This document contains no calculations or measurements, only machine-learned estimates of what each named method would give. Some random noise has been added.

Our estimated HSE06 estimate of the E_bind (isolated defects minus complex) for neutral pair from neutral constituents for Cl on O's site next to interstitial Mo in wurtzite BeO (P63mc) is about -1.1 eV.
Estimated HSE06 puts the binding energy (energy released on pairing) for neutral pair from neutral constituents for Br replacing O paired with a Ru interstitial (Br_{O}–Ru_{i}) in rhombohedral perovskite AlLaO3 at 0.4 eV.
For C on Te's site next to Re on Cd's site in zinc-blende CdTe (F-43m), the E_bind (energy released on pairing) for neutral defects expected from estimated HSE06 is about 2.90 eV.
Estimated HSE06 puts the binding energy (positive if they attract) (between neutral defects) for Co substituting for Be next to an O-site vacancy in wurtzite BeO (P63mc) at 1.9 eV.
The estimated HSE06 value of the E$_{bind}$ (neutral defects, positive = bound) for a vacancy of O next to S on O's site in α-quartz SiO2 (P3221) is about -0.2 eV.
For Ni occupying one W site directly beside a single Li adatom in WSe$_2$ monolayer (remark: all defects neutral), the binding energy at the estimated HSE06 level of theory is 2.2 eV.
The predicted binding energy of the complex for neutral defects (positive if bound) for a defect pair of a Ru-for-Cd substitution and a P-for-Te substitution in zinc-blende cadmium(II) telluride, using estimated HSE06, is 1.32 eV.
The estimated HSE06 number for the binding energy (positive if they attract) (between neutral defects) of the C-C pair (C(i)–C(O)) in anatase TiO2 is about 3.3 eV.
We consider a defect pair of a Bi-on-O substitution and a C-on-Ti substitution (BiO–CTi) in rutile (titanium dioxide), for which the estimated HSE06 binding energy (positive if they attract) (between neutral defects) is 2.02 eV.
Our estimated HSE06 estimate of the binding energy (positive if they attract) (between neutral defects) for a pair made of Cd on the Be site and Sb on the Be site in bromellite (BeO) is 1.1 eV.
For the complex formed by interstitial B and interstitial Ni (B_i–Ni_i) in carbon (Fd-3m), estimated HSE06 gives the binding energy for neutral pair from neutral constituents (positive = bound) as 3.5 eV.
If you need the defect binding energy (pair and separate parts all uncharged, positive means bound) for Ga occupying one W site and an added Au atom on top of the layer on neighbouring sites in WSe$_2$ monolayer, estimated HSE06 gives 1.5 eV.
Going by estimated HSE06, the pair binding energy (energy of the isolated neutral defects minus that of the neutral pair) for one O atom in place of a host Se atom directly beside a single H adatom in WSe$_2$ monolayer should be 0.6 eV.
The estimated HSE06 prediction for the pair dissociation energy (energy needed to split the neutral pair into isolated neutral defects) of the O_Se substitutional defect and Zr on the W sublattice in adjacent positions in the WSe$_2$ monolayer lattice is about 1.04 eV.
The predicted binding energy (positive if they attract) (between neutral defects) for a nearest-neighbor N_{O}–Bi_{O} pair in anatase TiO2 (No. 141), using estimated HSE06, is about 1.95 eV.
For interstitial Au next to interstitial Pt in hexagonal La2O3 (P-3m1), the estimated HSE06 E$_{bind}$ for neutral pair from neutral constituents (energy released on pairing) is 3.3 eV.
Estimated binding energy of the complex for neutral pair from neutral constituents (positive means attraction) for a Ge–O defect pair (Ge_N–O_i) in sinoite (Si2N2O) (estimated HSE06): 1.76 eV.
Within the estimated HSE06 approximation, the pairing energy (neutral pair from neutral constituents, energy cost of separating the pair) for substitutional fluorine on the oxygen site complexed with a missing aluminum atom in rhombohedral lanthanum aluminium oxide takes the value 5.18 eV.
